Values estimated by a neural network for materials that may not exist

amorphous W84Zr6Co4B6; ML-DFT-r2SCAN (remark: a learned potential made the glass); formation energy: 0.3 eV/atom
amorphous (TiO2)0.685(Ta2O5)0.105(BaO)0.21; ML-r²SCAN+rVV10 (remark: a learned potential made the glass); formation energy: -3.3 eV/atom
amorphous Fe52Si34B14; ML-DFT-r2SCAN (remark: a learned potential made the glass); formation energy: 0.0 eV/atom
amorphous Ge38As5Te29Se28; ML-r²SCAN+rVV10 (remark: a learned potential made the glass); formation energy: 0.0 eV/atom
amorphous (K2O)0.79(In2O3)0.21; ML-r²SCAN+rVV10 (remark: a learned potential made the glass); formation energy: -1.7 eV/atom
amorphous (SiO2)0.758(B2O3)0.161(K2O)0.081; ML-r²SCAN+rVV10 (remark: a learned potential made the glass); formation energy: -2.8 eV/atom
amorphous Ge46As19Sb7Te28; ML-r²SCAN+rVV10 (remark: a learned potential made the glass); formation energy: 0.1 eV/atom
amorphous Mo35Pb17B48; ML-DFT-r2SCAN (remark: a learned potential made the glass); formation energy: 0.0 eV/atom
amorphous Ga30Zn7Te63; ML-r²SCAN+rVV10 (remark: a learned potential made the glass); formation energy: -0.2 eV/atom
amorphous Ge17Sb34Te30Se19; ML-r²SCAN+rVV10 (remark: a learned potential made the glass); formation energy: 0.0 eV/atom
amorphous (Ta2O5)0.786(PbO)0.214; ML-r²SCAN+rVV10 (remark: a learned potential made the glass); formation energy: -2.9 eV/atom
amorphous Mn50Si22B10N18 (2.537 g/cc); ML-r²SCAN+rVV10 (remark: a learned potential made the glass); formation energy: -0.1 eV/atom
amorphous Al92Sr8 oxynitride with 6% N; ML-r²SCAN+rVV10 (remark: a learned potential made the glass); formation energy: -3.1 eV/atom
amorphous Al83Ti13Hf4 oxide; ML-r²SCAN+rVV10 (remark: a learned potential made the glass); formation energy: -3.3 eV/atom
amorphous Sn14Sb10Se76; ML-r²SCAN+rVV10 (remark: a learned potential made the glass); formation energy: -0.1 eV/atom
amorphous Ga36Ge28Se36; ML-r²SCAN+rVV10 (remark: a learned potential made the glass); formation energy: -0.3 eV/atom
amorphous In10Te8Se82; ML-r²SCAN+rVV10 (remark: a learned potential made the glass); formation energy: -0.1 eV/atom
amorphous Mo66La28Zr6; ML-DFT-r2SCAN (remark: a learned potential made the glass); formation energy: 0.3 eV/atom
amorphous Hf84Al16 oxynitride with 16% N; ML-r²SCAN+rVV10 (remark: a learned potential made the glass); formation energy: -3.3 eV/atom
amorphous (WO3)0.844(Bi2O3)0.156; ML-r²SCAN+rVV10 (remark: a learned potential made the glass); formation energy: -2.1 eV/atom
amorphous Co68Fe5B20P7; ML-DFT-r2SCAN (remark: a learned potential made the glass); formation energy: 0.0 eV/atom
amorphous As30Sb29Se41; ML-r²SCAN+rVV10 (remark: a learned potential made the glass); formation energy: 0.0 eV/atom
amorphous Hf60La40 oxynitride with 48% N; ML-r²SCAN+rVV10 (remark: a learned potential made the glass); formation energy: -2.7 eV/atom
amorphous Ge18Te34Se42S6; ML-r²SCAN+rVV10 (remark: a learned potential made the glass); formation energy: -0.1 eV/atom